tetragonal K2 Sn1 Sr1 Te4 (space group I-42m, #121); ML-r²SCAN+rVV10; hole mass: 0.85 mₑ
largely disordered PtY on amorphous Al2O3 with 4.5 O/nm² between them; ML-DFT (r2SCAN) (remark: a learned potential made the glass; this method failed a lab check); effective work function: 3.55 eV
monoclinic Hf1 N5 O4 P1 Zn7 (space group Cc, #9), (010) surface, from the bulk band edges; ML-hybrid DFT (HSE06); IP: 5.99 eV
film of NbP(001) on Y2SiO5(20-1), coincidence cell 3; ML-r²SCAN+rVV10 (remark: this method failed a lab check); interfacial work of separation: 1.66 J/m²
N-terminated TaN(10−12) (tungsten carbide structure) with a Cd(0001) overlayer; ML-r²SCAN+rVV10 (remark: this method failed a lab check); interfacial work of separation: 0.99 J/m²
triclinic C14H20N6NiS4 (space group P-1, #2); ML-r²SCAN+rVV10; electron effective mass m*: 9.4 mₑ
monoclinic In2 Se3 (space group Cc, #9), F dopant on a Se site, in the growth regime where the defect forms most readily; ML-r²SCAN+rVV10 with HSE06 band edges (remark: further charges may be stable); ΔHf (EF = E_VBM + Eg/2): 0.65 eV
Mg3Ga2Si3O12 (space group P1); ML-hybrid DFT (HSE06); optical dielectric constant: 2.94